Formula & Symmetry & Theory & Interband part of Im ε(ω) at a photon energy of 1 eV \\
\hline
Gd2Ag3Al & Cm, no. 8 & ML-r2SCAN & 41.1 \\
Y3Mg2Ir3V & Amm2, no. 38 & ML-r2SCAN & 38.7 \\
Sr2Ni4Ga3Al & P-4m2, no. 115 & ML-r2SCAN & 30.1 \\
YMg2Si & Cc, no. 9 & ML-r2SCAN & 32.6 \\